Estimates, from a fitted model

# ML-estimated modulus of compression [GPa]; ML-estimated formation enthalpy [eV/at.]
Rb<sub>0.4</sub>Cs<sub>0.6</sub>O<sub>1.87</sub>, 18.8, -1.0
Cd3MgNb2O9, 153, -2.3
Kr<sub>0.98</sub>Au<sub>0.02</sub>, 3.68, -0.79
Al4SiO4 (P63mc), 112, -2.5
BaMg<sub>0.41</sub>Fe<sub>1.38</sub>Se<sub>3</sub>, 39.4, -1.2
Y2WC2, 150, -0.49
YSbO<sub>4</sub>, 158, -2.7
Zn<sub>1.92</sub>Ti<sub>0.94</sub>Zr<sub>0.1</sub>O<sub>4</sub>, 160, -2.5
FeMn, 136, -0.03
Yb<sub>2</sub>Na<sub>3</sub>Sb<sub>2</sub>As, 36.1, -0.9
TlTi<sub>6</sub>Br<sub>4</sub>O<sub>2</sub>, 53, -1.6
CoKBr<sub>3</sub>, 17.1, -1.3
RuSmO<sub>3</sub>, 182, -2.5
Sr<sub>0.99</sub>La<sub>0.01</sub>Ru<sub>2</sub>, 121, 0.11
Cd<sub>0.8</sub>Sr<sub>0.2</sub>F<sub>2</sub>, 90, -2.8
AlH<sub>2</sub>, 22.4, 0.00
MnYC, 118, -0.43
Sb<sub>0.12</sub>P<sub>0.88</sub>, 33.4, -0.03
TiW<sub>2</sub>O<sub>8</sub>, 79, -2.5
Y<sub>5</sub>Si<sub>4</sub>, 81, -0.9
CdMg<sub>2</sub>NaF<sub>7</sub>, 73, -3.3
Al2W3C, 258, -0.13
Zn<sub>2</sub>CO<sub>4</sub>, 101, -1.7
Yb<sub>0.4</sub>Eu<sub>0.6</sub>As, 63, -1.4
CoYb (No. 225), 73, -0.16
In<sub>0.94</sub>Pd<sub>0.06</sub> (No. 139), 45.4, -0.10
Er2AgI7 (Fd-3m), 17.8, -1.3
barium hexafluoroplatinate(IV) (BaPtF<sub>6</sub>), 42.5, -2.6
ZrN<sub>2</sub>, 285, -1.3
Li<sub>2</sub>KB<sub>3</sub>F<sub>12</sub>, 14.5, -3.2
Ba<sub>0.99</sub>Eu<sub>0.01</sub>Te, 33.1, -2.0
MoO<sub>4</sub>Si, 168, -2.5